# Surrogate-model predictions for real and hypothetical materials (not first-principles results)

KNbO₃–NaTaO₃ heterointerface on KNbO₃(001)
functional: an ML model of a dielectric-dependent hybrid+SOC
remark: this method failed a lab check
CBM of NaTaO₃ relative to KNbO₃: 0.98 eV